Machine-learning estimates, not calculations

Compound, Symmetry, System, Method, Migration barrier [eV]
hexagonal lanthanum oxide, P-3m1, "diffusion of O-site Br via O vacancies, charge state +3", ML-HSE06, 1.64
C, Fd-3m, "Ru migration by the vacancy mechanism, diamond-cubic, on C's site, paired with a vacancy of C, charge 0", ML-HSE06, 8.4
θ-alumina, C2/m, "interstitial Fe diffusion, charge state 0", ML-HSE06, 0.14
polar orthorhombic hafnium oxide, Pca21, "interstitial In diffusion, charge state +3", estimated r2SCAN, 2.11
ZnSe, F-43m, "C migration by the interstitial mechanism, zinc-blende, charge -2", ML-estimated r2SCAN, 1.01
ZnTe, F-43m, "S migration by the vacancy mechanism, zinc-blende, on Te's site, paired with a vacancy of Te, charge +1", surrogate r2SCAN, 1.74
monoclinic zirconia, P21/c, "interstitial Si diffusion, charge state 0", ML-HSE06, 2.2
GeO2, P3121, "Mn migration by the interstitial mechanism, α-quartz, charge +3", ML-r2SCAN, 0.36
tetragonal strontium titanate, I4/mcm, "interstitial N diffusion, charge state +1", ML-estimated r2SCAN, 1.11
Si3N4, P63/m, "Sb migration by the interstitial mechanism, β-phase, charge 0", ML-r2SCAN, 0.26
rhombohedral lithium tantalate, R3c, "interstitial Au diffusion, charge state +3", surrogate r2SCAN, 2.13
CdTe, F-43m, "Re migration by the interstitial mechanism, zinc-blende, charge +2", surrogate HSE06, 0.81